These calculated values have been blurred a little, so none is exact

The +2 state of Ca interstitial in zinc-blende ZnSe was studied in approximate r2SCAN, where its energy barrier for diffusion (excluding formation) (in all three dimensions) equals 0.74 eV.
Within approximate DFT-HSE06, vanadium migration by the interstitial mechanism in AlAs (F-43m) (zinc-blende, charge +2, unpaired electrons: 3) is found to have a 3D migration barrier of 2.1 eV.
Be on Sc moving with a neighbouring V_Sc in the -4 charge state in bixbyite Sc2O3 was studied in approximate r2SCAN (remark: The guest and the vacancy have formal charges of one sign, so they may repel, and be kept together only by the definition), where its long-range migration barrier (in all three dimensions) equals 2.24 eV.
Within approximate r2SCAN, substitutional Pd on the Ti sublattice diffusing with a Ti vacancy in rock-salt TiN is found to have an activation energy for migration (in all three dimensions) of 2.92 eV.
Within approximate r2SCAN, Al on the Ca site paired with a Ca vacancy in the -1 charge state in fluorite CaF2 is found to have a migration barrier (in all three dimensions) of 1.39 eV.
Within approximate r2SCAN, vacancy-mediated F diffusion in BN (P63/mmc) (hexagonal, on N's site, paired with a vacancy of N, charge +3) (remark: r2SCAN's barrier changed by -0.39 eV from the smaller supercell to the larger, so it may not be converged in the cell's size; The guest and the vacancy have formal charges of one sign, so they may repel, and be kept together only by the definition; At the highest saddle the closed shell isn't the lowest electronic state) is found to have a diffusion barrier (in all three dimensions) of 4.25 eV.
The Hf interstitial, q = +3 in SrTiO3 (tetragonal, unpaired electrons: 1) was studied in approximate r2SCAN, where its hopping barrier for long-range diffusion (in all three dimensions) equals 2.63 eV.
Within approximate r2SCAN, He interstitial, q = 0 in GeO2 (α-quartz) is found to have a migration energy (along [0 0 1]) of 0.2 eV.